Surrogate-model predictions for materials that may not exist

ML-DFT (r2SCAN) run on Th3Ba4S10 (space group I4/mmm, no. 139) finished: average linear thermal expansion coefficient at 300 K = 9.0 10⁻⁶/K
ML-r2SCAN, quasi-harmonic to first order run on LiMg7Sb4Rh12 (space group P21/m, no. 11) finished: r²SCAN orientation-averaged coefficient of linear thermal expansion at 300 K = 11.4 10⁻⁶/K
ML-r2SCAN+U run on YTiO3 (space group Pnma) finished: average linear thermal expansion coefficient at 300 K = 8.4 10⁻⁶/K
ML-r2SCAN, quasi-harmonic to first order run on BeAlON (space group P63mc) finished: r²SCAN orientation-averaged coefficient of linear thermal expansion at 300 K = 4.4 10⁻⁶/K
ML-DFT (r2SCAN) run on α-GaF3 finished: average linear thermal expansion coefficient at 300 K = 20.5 10⁻⁶/K
ML-r2SCAN, quasi-harmonic to first order run on Rh6CaP4 (space group P6/mmm, no. 191) finished: r²SCAN orientation-averaged coefficient of linear thermal expansion at 300 K = 9.7 10⁻⁶/K
ML-r2SCAN, quasi-harmonic to first order run on SnTiZrO6 (space group P42nm, no. 102) finished: r²SCAN orientation-averaged coefficient of linear thermal expansion at 300 K = 4.9 10⁻⁶/K
ML-r2SCAN, quasi-harmonic to first order run on ZnMgTeSe (space group R3m, no. 160) finished: r²SCAN orientation-averaged coefficient of linear thermal expansion at 300 K = 7.1 10⁻⁶/K
ML-DFT (r2SCAN) run on V2BaO6 (space group Pnma, no. 62) finished: average linear thermal expansion coefficient at 300 K = 13.4 10⁻⁶/K
ML-r2SCAN, quasi-harmonic to first order run on W15Ni2V9Al3Hf3 (space group Cmmm, no. 65) finished: r²SCAN orientation-averaged coefficient of linear thermal expansion at 300 K = 6.1 10⁻⁶/K
ML-r2SCAN+rVV10 run on Mo3WSe8 (space group P-6m2, no. 187) finished: average linear thermal expansion coefficient at 300 K = 7.7 10⁻⁶/K
ML-r2SCAN, quasi-harmonic to first order run on Mn2Pd6Sn (space group P-1) finished: r²SCAN orientation-averaged coefficient of linear thermal expansion at 300 K = 13.8 10⁻⁶/K
ML-r2SCAN, quasi-harmonic to first order run on TiNiSr2O5 (space group P4/mmm, no. 123) finished: r²SCAN orientation-averaged coefficient of linear thermal expansion at 300 K = 12.0 10⁻⁶/K
ML-r2SCAN+rVV10, quasi-harmonic to first order run on BiBa16As15 (space group I-43m, no. 217) finished: r²SCAN orientation-averaged coefficient of linear thermal expansion at 300 K = 14.6 10⁻⁶/K
ML-DFT (r2SCAN) run on Cd2AlSi2S3 (space group P-1, no. 2) finished: average linear thermal expansion coefficient at 300 K = 7.0 10⁻⁶/K
ML-r2SCAN, quasi-harmonic to first order run on K2CeUN4 (space group P2/m) finished: r²SCAN orientation-averaged coefficient of linear thermal expansion at 300 K = 11.9 10⁻⁶/K
ML-r2SCAN, quasi-harmonic to first order run on TiBeSi (space group Pnna) finished: r²SCAN orientation-averaged coefficient of linear thermal expansion at 300 K = 8.1 10⁻⁶/K
ML-DFT (r2SCAN) run on Ga4CuO7 (space group P63/m, no. 176) finished: average linear thermal expansion coefficient at 300 K = 5.3 10⁻⁶/K
ML-DFT (r2SCAN) run on ZrScN (space group R-3m, no. 166) finished: average linear thermal expansion coefficient at 300 K = 7.0 10⁻⁶/K
ML-DFT (r2SCAN) run on Ga2Al3Mg3 (space group I4/mmm, no. 139) finished: average linear thermal expansion coefficient at 300 K = 20.1 10⁻⁶/K
ML-r2SCAN, quasi-harmonic to first order run on Sr3AsP (space group P3m1, no. 156) finished: r²SCAN orientation-averaged coefficient of linear thermal expansion at 300 K = 13.1 10⁻⁶/K
ML-r2SCAN, quasi-harmonic to first order run on Zr4ScN4 (space group I4/m, no. 87) finished: r²SCAN orientation-averaged coefficient of linear thermal expansion at 300 K = 6.5 10⁻⁶/K
ML-DFT (r2SCAN) run on Cr2Ce2As3N (space group P2/m, no. 10) finished: average linear thermal expansion coefficient at 300 K = 11.2 10⁻⁶/K
ML-r2SCAN, quasi-harmonic to first order run on Al2CaS4 (space group C2/m, no. 12) finished: r²SCAN orientation-averaged coefficient of linear thermal expansion at 300 K = 9.3 10⁻⁶/K
ML-r2SCAN, quasi-harmonic to first order run on Mn3PrBa2O7 (space group P2/m, no. 10) finished: r²SCAN orientation-averaged coefficient of linear thermal expansion at 300 K = 12.4 10⁻⁶/K
ML-DFT (r2SCAN) run on PdY2RaO5 (space group P4/mbm, no. 127) finished: average linear thermal expansion coefficient at 300 K = 11.5 10⁻⁶/K
ML-DFT (r2SCAN) run on FrRbMn9VSe6S6 (space group P-1) finished: average linear thermal expansion coefficient at 300 K = 16.2 10⁻⁶/K
ML-r2SCAN, quasi-harmonic to first order run on Mg4V3ZnCu4Ni4 (space group Cm) finished: r²SCAN orientation-averaged coefficient of linear thermal expansion at 300 K = 13.7 10⁻⁶/K
ML-r2SCAN, quasi-harmonic to first order run on RuMn3Hf2 (space group P4332, no. 212) finished: r²SCAN orientation-averaged coefficient of linear thermal expansion at 300 K = 8.8 10⁻⁶/K
ML-DFT (r2SCAN) run on Y5Ca3S8 (space group R-3m, no. 166) finished: average linear thermal expansion coefficient at 300 K = 11.7 10⁻⁶/K
ML-r2SCAN+rVV10, quasi-harmonic to first order run on Ca2Ru8Pt2Ti5Ge3 (space group C2/m, no. 12) finished: r²SCAN orientation-averaged coefficient of linear thermal expansion at 300 K = 7.7 10⁻⁶/K
ML-DFT (r2SCAN) run on TiMgK2S4 (space group Fddd, no. 70) finished: average linear thermal expansion coefficient at 300 K = 24.3 10⁻⁶/K